Learned estimates of DFT results for possibly hypothetical materials:

I-doped Ni at 600 K was studied in ML-DFT-r2SCAN, where its Gibbs energy of GB segregation equals -1.33 eV. Y-doped Mo at 900 K was studied in ML-DFT-r2SCAN, where its Gibbs energy of GB segregation equals -1.40 eV. I-doped Al at 750 K was studied in ML-DFT-r2SCAN, where its Gibbs energy of GB segregation equals -1.77 eV. Within ML-DFT-r2SCAN, Pd in Rh at 750 K is found to have a Gibbs energy of GB segregation of -0.24 eV. Na-doped Ru at 600 K was studied in ML-DFT-r2SCAN, where its Gibbs energy of GB segregation equals -0.94 eV. Bi-doped W at 850 K was studied in ML-DFT-r2SCAN, where its Gibbs energy of GB segregation equals -2.30 eV. Hf-doped Cu at 650 K was studied in ML-DFT-r2SCAN, where its Gibbs energy of GB segregation equals -0.84 eV. Within ML-DFT-r2SCAN, Sr-doped Ni at 500 K is found to have a Gibbs energy of GB segregation of -2.21 eV. Sr-doped Cu at 450 K was studied in ML-DFT-r2SCAN, where its Gibbs energy of GB segregation equals -1.99 eV. Within ML-DFT-r2SCAN, Cr-doped Ru at 700 K is found to have a Gibbs energy of GB segregation of -0.18 eV. Within ML-DFT-r2SCAN, Pb in Ag at 900 K is found to have a Gibbs energy of GB segregation of -0.27 eV. Within ML-DFT-r2SCAN, Se-doped Ag at 850 K is found to have a Gibbs energy of GB segregation of -0.30 eV. Li-doped Mo at 650 K was studied in ML-DFT-r2SCAN, where its Gibbs energy of GB segregation equals -0.58 eV. Within ML-DFT-r2SCAN, Si in hcp Co at 550 K is found to have a Gibbs energy of GB segregation of -0.26 eV. Hf-doped Cu at 700 K was studied in ML-DFT-r2SCAN, where its Gibbs energy of GB segregation equals -0.84 eV. Within ML-DFT-r2SCAN, Tc-doped Al at 550 K is found to have a Gibbs energy of GB segregation of -0.28 eV. Ba in Cu at 750 K was studied in ML-DFT-r2SCAN, where its Gibbs energy of GB segregation equals -2.28 eV. Within ML-DFT-r2SCAN, Na-doped Ag at 800 K is found to have a Gibbs energy of GB segregation of -0.24 eV. Within ML-DFT-r2SCAN, I-doped Cu at 750 K is found to have a Gibbs energy of GB segregation of -1.27 eV. W-doped Al at 900 K was studied in ML-DFT-r2SCAN, where its Gibbs energy of GB segregation equals -0.34 eV. Si-doped Pd at 450 K was studied in ML-DFT-r2SCAN, where its Gibbs energy of GB segregation equals -0.95 eV. Sb-doped W at 500 K was studied in ML-DFT-r2SCAN, where its Gibbs energy of GB segregation equals -1.84 eV. Mn-doped Al at 550 K was studied in ML-DFT-r2SCAN, where its Gibbs energy of GB segregation equals -0.10 eV. Within ML-DFT-r2SCAN, Ca in Cu at 450 K is found to have a Gibbs energy of GB segregation of -1.41 eV.